Values estimated by a neural network for real and hypothetical materials (not simulated directly):

With ML-r²SCAN, we obtain for Cu2TaF8 (P-3m1) a C_abs/V of a small sphere in water (400–700 nm) of 2.34 μm²/μm³.
With ML-r2SCAN shifted to the HSE06 gap, we obtain for Ca5Au2O8 (I4/mmm) a theoretical maximum power conversion efficiency of a 0.5 μm thick solar cell from direct absorption of 0.7 %.
Calculations on orthorhombic Mg3Sn3As5P4 (I212121) (temp. 300 K) with ML-r²SCAN yield a median speed of heat-carrying phonons of 2.14 km/s.
With ML-r2SCAN+rVV10 with HSE06 band edges, we obtain for Ag vacancy in Li2AgSb (F-43m) (in the growth that favours it most) (remark: further charges may be stable) a charge-state 0 formation energy (E_F at the VB maximum) of -0.09 eV.
With ML-r2SCAN+rVV10, we obtain for triclinic SiHg3TeWO11 (P-1) a cell volume per atom of 13.0 A^3/atom.
With ML-r2SCAN+rVV10, we obtain for tetragonal Ba4GeP4 (P42/nmc) a vibrational free energy F_vib at T = 100 K of 20.6 meV/atom.
With ML-r²SCAN, we obtain for Sr2Cr2SbTe (P-6m2) a total density of states (TDOS) at E_F of 0.242 per eV per atom.
Calculations on K3LiMo2O8 (P-42m) with ML-r2SCAN shifted to the HSE06 gap yield a coefficient of direct absorption for 589 nm light of 0.0 per μm.
Calculations on rhombohedral SrNi5Hg4 (R-3m) with ML-r²SCAN yield a Young's modulus of elasticity of 71 GPa.
Calculations on the (20-1) monoclinic Cs2Mn3O4 surface (C2/c) (from the bulk band edges) with ML-HSE yield an electron affinity of 0.41 eV.
Calculations on hexagonal ordered CuMo0.5W1.5O7 (P63mc) with ML-r2SCAN+U yield a magnetization of 0.018 T.
With ML-r²SCAN, we obtain for tetragonal Ti5ZnCo4 (P4/mmm) a shear-wave speed c_s of 3.50 km/s.
Calculations on ZnZrP2O8 (C2/c) with ML-HSE06, of the electrons alone, at long wavelengths yield an optical index n of 1.74.
With ML-r²SCAN, we obtain for rhombohedral Ca12GaAg6Pd2 (R-3m) an ε_2 at 0.75 eV excluding the intraband (Drude) term of 55.
Calculations on trigonal Li4Cd2P2Se (P-3m1) with ML-r2SCAN shifted to the HSE06 gap + spin-orbit coupling yield an optical absorption edge at 1 μm⁻¹ (direct transitions only) of 1.92 eV.
With ML-r²SCAN, we obtain for trigonal TaCoAsAu (P-3) an energy of the lowest non-ferromagnetic order relative to the ferromagnetic state of -6 meV per magnetic atom.
With ML-r2SCAN+rVV10, we obtain for Ni3C(10-14) [R-3c]/TaN(100) [Fm-3m], coincidence cell 2 a contact potential difference of 1.47 eV.
Calculations on rhombohedral Li4RaBi2 (R-3m) with ML-r2SCAN+rVV10 shifted to the HSE06 gap yield a theoretical maximum power conversion efficiency of a 0.5 μm thick solar cell from direct absorption of 18.1 %.
With ML-r2SCAN+rVV10, we obtain for orthorhombic Sr5Te4Se4 (Immm) a κ_ph,min of 0.413 W m-1 K-1.
Calculations on Ca3ZnIr8 (P3m1) with ML-r²SCAN yield an ε_2 at 1.25 eV excluding the intraband (Drude) term of 45.8.
With ML-r²SCAN, we obtain for orthorhombic Sc2TiSe5 (Pnma) a polaronic binding energy of a conduction electron of 55 meV.
With ML-r²SCAN, we obtain for TiNb (Amm2) a lowest unscreened intraband plasma energy over electric-field directions of 3.49 eV.
With ML-r²SCAN, we obtain for orthorhombic YZr3AgTeSe7 (C222) a max. longitudinal piezo coefficient e of 0.04 C/m².
With ML-r2SCAN+rVV10 with HSE06 band edges, we obtain for a hydrogen interstitial defect in cubic ordered Mg0.25Hg0.75Te (P-43m) (in the growth environment that most promotes this defect) (remark: further charges may be stable) a charge-state -1 formation energy (E_F at the VB maximum) of 2.94 eV.
Calculations on CaPt(LaO3)2 (P321) with ML-r²SCAN yield a vibrational free energy F_vib at T = 100 K of 55.0 meV/atom.
Calculations on monoclinic HfBa14Ge (P2/m) with ML-r²SCAN yield an E_form (SOC) of -0.06 eV/atom.
Calculations on rhombohedral TlIn(BO3)2 (R32) with ML-r²SCAN yield an ionic dielectric constant ε_ion of 7.0.
Calculations on orthorhombic Ba2Co(SeO3)2Br2 (Pnnm) with ML-r2SCAN+U and HSE06 yield a total IR intensity of 5416 km/mol.
Calculations on Ca6Au5Se (C2/m) with ML-r2SCAN+rVV10 yield an E_form (SOC) of -1.01 eV/atom.
Calculations on orthorhombic BaNi2F6 (Pnma) with ML-r2SCAN+U+rVV10 yield a gap to the next-higher conduction band in the same spin channel of 0.01 eV.
Calculations on orthorhombic Ba2YInSe5 (Cmc21) (temp. 300 K) with ML-r2SCAN+rVV10 yield a lattice thermal conductivity at a crystallite size of 100 nm of 1.30 W m-1 K-1.
With ML-r²SCAN, we obtain for Ga2Rh2As2O9 (Pbam) a Debye temperature T_D of 433 K.